Predictions of a model fitted to DFT (not calculations)

At the ML-r²SCAN+rVV10 level, the hexagonal ordered MgTe₀.₅Se₀.₅ (101̄3) surface [No. 194] shows a specific surface energy of 0.6 J/m².